{"formula": "Al0.875Ga0.125As0.25P0.6875Sb0.0625/In0.25Al0.75As0.875Sb0.125 heterojunction on In0.048Ga0.952As(001)", "xc": "ML-HSE06 with spin–orbit coupling", "remark": "this method failed a lab check", "hole barrier from the first layer into the second [eV]": -0.46}
{"formula": "AlxGa1−xSb (x = 0.125)/InxGa1−xAs (x = 0.0625) heterojunction on Al0.75Ga0.25P(001)", "xc": "ML-HSE06 with spin–orbit coupling", "remark": "this method failed a lab check", "hole barrier from the first layer into the second [eV]": 1.12}
{"formula": "AlAs1−xPx (x = 0.625)/In0.625Al0.375As0.125P0.875 heterojunction on Al0.4375Ga0.5625As0.5625Sb0.4375(110)", "xc": "ML-HSE06 with spin–orbit coupling", "remark": "this method failed a lab check", "hole barrier from the first layer into the second [eV]": -0.05}
{"formula": "AlxGa1−xAs (x = 0.75)/Si1−xGex (x = 0.875) heterojunction on GaAs(001)", "xc": "ML-HSE06 with spin–orbit coupling", "remark": "this method failed a lab check", "hole barrier from the first layer into the second [eV]": -0.97}
{"formula": "GaAs1−xSbx (x = 0.75)/InxAl1−xSb (x = 0.1875) heterojunction on InAs(001)", "xc": "ML-HSE06 with spin–orbit coupling", "remark": "this method failed a lab check", "hole barrier from the first layer into the second [eV]": 0.22}
{"formula": "AlxGa1−xN (x = 0.625)/ZnO heterojunction on GaN(10−10)", "xc": "ML-HSE06 with spin–orbit coupling", "remark": "this method failed a lab check", "hole barrier from the first layer into the second [eV]": -0.40}
{"formula": "In0.375Al0.0625Ga0.5625P/In0.4375Ga0.5625Sb0.5625P0.4375 heterojunction on GaAs(001)", "xc": "ML-HSE06 with spin–orbit coupling", "remark": "this method failed a lab check", "hole barrier from the first layer into the second [eV]": -1.09}
{"formula": "InxAl1−xSb (x = 0.25)/Hg0.3125Zn0.6875S0.0625Te0.9375 heterojunction on GaSb(001)", "xc": "ML-HSE06 with spin–orbit coupling", "remark": "this method failed a lab check", "hole barrier from the first layer into the second [eV]": 0.29}
{"formula": "ZnS0.4375Te0.5625/GaAs on GaAs(001)", "xc": "ML-HSE06 with spin–orbit coupling", "remark": "this method failed a lab check", "hole barrier from the first layer into the second [eV]": -0.25}
{"formula": "InxGa1−xAs (x = 0.8125)/In0.1875Al0.8125As0.75Sb0.25 heterojunction on InP(001)", "xc": "ML-HSE06 with spin–orbit coupling", "remark": "this method failed a lab check", "hole barrier from the first layer into the second [eV]": 0.20}
{"formula": "AlxGa1−xAs (x = 0.5625)/ZnSe heterojunction on ZnSe(001)", "xc": "ML-HSE06 with spin–orbit coupling", "remark": "this method failed a lab check", "hole barrier from the first layer into the second [eV]": 0.68}
{"formula": "In0.3125Ga0.6875As0.8125Sb0.1875/In0.125Ga0.875Sb on InP(001)", "xc": "ML-HSE06 with spin–orbit coupling", "remark": "this method failed a lab check", "hole barrier from the first layer into the second [eV]": -0.67}